ML-r2SCAN with hybrid band edges gives amorphous Al0.7La0.3O0.91N0.39 on InGaAs2 (remark: a learned potential made the glass; this method failed a lab check) a conduction-band offset ΔEc (insulator minus the semiconductor) of 2.52 eV. ML-r2SCAN with hybrid band edges gives amorphous Be0.6Y0.4O1.2 on Si (remark: a learned potential made the glass; this method failed a lab check) a conduction-band offset ΔEc (insulator minus the semiconductor) of 2.24 eV. ML-r2SCAN with hybrid band edges predicts that an a-Y0.8Dy0.2O1.5/GaN gate stack (remark: a learned potential made the glass; this method failed a lab check; 4f levels left out) has a conduction-band offset ΔEc (insulator minus the semiconductor) of 1.31 eV. ML-r2SCAN with hybrid band edges gives an a-Sm2O3/SiGe3 gate stack (remark: a learned potential made the glass; this method failed a lab check; 4f levels left out) a conduction-band offset ΔEc (insulator minus the semiconductor) of 2.04 eV. ML-r2SCAN with hybrid band edges gives an a-AlO1.71Sn0.19/GaN gate stack (remark: a learned potential made the glass; this method failed a lab check) a conduction-band offset ΔEc (insulator minus the semiconductor) of 0.99 eV. ML-r2SCAN with hybrid band edges gives an a-Y2Zn2O5/Ge gate stack (remark: a learned potential made the glass; this method failed a lab check) a conduction-band offset ΔEc (insulator minus the semiconductor) of 1.43 eV. ML-r2SCAN with hybrid band edges gives an a-Ca2Y2O5/GaN gate stack (remark: a learned potential made the glass; this method failed a lab check) a conduction-band offset ΔEc (insulator minus the semiconductor) of 1.29 eV. ML-r2SCAN with hybrid band edges predicts that an a-GeO2/GaSb gate stack (remark: a learned potential made the glass; this method failed a lab check) has a conduction-band offset ΔEc (insulator minus the semiconductor) of 1.08 eV. ML-r2SCAN with hybrid band edges predicts that an a-Al0.9La0.1O1.5/4H-SiC gate stack (remark: a learned potential made the glass; this method failed a lab check) has a conduction-band offset ΔEc (insulator minus the semiconductor) of 1.12 eV. ML-r2SCAN with hybrid band edges predicts that an a-Al0.6Zr0.4Te1.7/4H-SiC gate stack (remark: a learned potential made the glass; this method failed a lab check) has a conduction-band offset ΔEc (insulator minus the semiconductor) of 0.46 eV. ML-r2SCAN with hybrid band edges gives an a-Al0.5Ti0.5O1.07N0.46/Si gate stack (remark: a learned potential made the glass; this method failed a lab check) a conduction-band offset ΔEc (insulator minus the semiconductor) of 0.17 eV. ML-r2SCAN with hybrid band edges predicts that an a-Nd0.6Er0.4O1.09N0.27/GaN gate stack (remark: a learned potential made the glass; this method failed a lab check; 4f levels left out) has a conduction-band offset ΔEc (insulator minus the semiconductor) of 0.95 eV. ML-r2SCAN with hybrid band edges gives an a-GeSnO4/GaN gate stack (remark: a learned potential made the glass; this method failed a lab check) a conduction-band offset ΔEc (insulator minus the semiconductor) of -0.56 eV. ML-r2SCAN with hybrid band edges predicts that an a-Nb0.6Tm0.4O1.8N0.2/GaN gate stack (remark: a learned potential made the glass; this method failed a lab check; 4f levels left out) has a conduction-band offset ΔEc (insulator minus the semiconductor) of 0.74 eV. ML-r2SCAN with hybrid band edges gives an a-Nb0.7Al0.3O2.2/InAs gate stack (remark: a learned potential made the glass; this method failed a lab check) a conduction-band offset ΔEc (insulator minus the semiconductor) of 2.33 eV. ML-r2SCAN with hybrid band edges predicts that amorphous Al0.9Sr0.1O1.45 on GaN (remark: a learned potential made the glass; this method failed a lab check) has a conduction-band offset ΔEc (insulator minus the semiconductor) of 2.51 eV. ML-r2SCAN with hybrid band edges predicts that an a-Ho0.9Ca0.1O1.45/4H-SiC gate stack (remark: a learned potential made the glass; this method failed a lab check; 4f levels left out) has a conduction-band offset ΔEc (insulator minus the semiconductor) of -0.27 eV. ML-r2SCAN with hybrid band edges predicts that an a-Hf0.9Ti0.1O2/single-layer WS2 gate stack (remark: a learned potential made the glass; this method failed a lab check) has a conduction-band offset ΔEc (insulator minus the semiconductor) of 1.52 eV. ML-r2SCAN with hybrid band edges predicts that an a-Ta0.9La0.1O2.4/InGaP2 gate stack (remark: a learned potential made the glass; this method failed a lab check) has a conduction-band offset ΔEc (insulator minus the semiconductor) of 1.27 eV. ML-r2SCAN with hybrid band edges gives an a-Ti0.8B0.2O1.5/4H-SiC gate stack (remark: a learned potential made the glass; this method failed a lab check) a conduction-band offset ΔEc (insulator minus the semiconductor) of -0.32 eV. ML-r2SCAN with hybrid band edges predicts that an a-P0.6Si0.4O1.7/single-layer MoS2 gate stack (remark: a learned potential made the glass; this method failed a lab check) has a conduction-band offset ΔEc (insulator minus the semiconductor) of 3.18 eV. ML-r2SCAN with hybrid band edges predicts that an a-Hf0.5Mg0.5O1.09N0.27/Si gate stack (remark: a learned potential made the glass; this method failed a lab check) has a conduction-band offset ΔEc (insulator minus the semiconductor) of 1.35 eV. ML-r2SCAN with hybrid band edges gives an a-Ti0.9Si0.1O2/4H-SiC gate stack (remark: a learned potential made the glass; this method failed a lab check) a conduction-band offset ΔEc (insulator minus the semiconductor) of -0.23 eV. ML-r2SCAN with hybrid band edges predicts that an a-Bi0.7Al0.3O1.5/4H-SiC gate stack (remark: a learned potential made the glass; this method failed a lab check) has a conduction-band offset ΔEc (insulator minus the semiconductor) of -0.54 eV. ML-r2SCAN with hybrid band edges gives an a-AlO1.29N0.14/SiGe3 gate stack (remark: a learned potential made the glass; this method failed a lab check) a conduction-band offset ΔEc (insulator minus the semiconductor) of 2.20 eV. ML-r2SCAN with hybrid band edges predicts that an a-Sr0.6La0.4O0.87N0.22/4H-SiC gate stack (remark: a learned potential made the glass; this method failed a lab check) has a conduction-band offset ΔEc (insulator minus the semiconductor) of -0.72 eV. ML-r2SCAN with hybrid band edges gives an a-Nb0.7In0.3O2.2/GaN gate stack (remark: a learned potential made the glass; this method failed a lab check) a conduction-band offset ΔEc (insulator minus the semiconductor) of 0.62 eV. ML-r2SCAN with hybrid band edges gives an a-Ga0.7Ta0.3N1.8/GaN gate stack (remark: a learned potential made the glass; this method failed a lab check) a conduction-band offset ΔEc (insulator minus the semiconductor) of 0.48 eV. ML-r2SCAN with hybrid band edges predicts that an a-Be0.9Zr0.1O1.1/single-layer WSe2 gate stack (remark: a learned potential made the glass; this method failed a lab check) has a conduction-band offset ΔEc (insulator minus the semiconductor) of 2.68 eV. ML-r2SCAN with hybrid band edges predicts that an a-Zr0.6Hf0.4O2/InGaAs2 gate stack (remark: a learned potential made the glass; this method failed a lab check) has a conduction-band offset ΔEc (insulator minus the semiconductor) of 2.50 eV. ML-r2SCAN with hybrid band edges predicts that an a-Si0.9B0.1O1.95/4H-SiC gate stack (remark: a learned potential made the glass; this method failed a lab check) has a conduction-band offset ΔEc (insulator minus the semiconductor) of 3.19 eV. ML-r2SCAN with hybrid band edges gives an a-Be0.6Y0.4O1.2/single-layer WS2 gate stack (remark: a learned potential made the glass; this method failed a lab check) a conduction-band offset ΔEc (insulator minus the semiconductor) of 3.31 eV.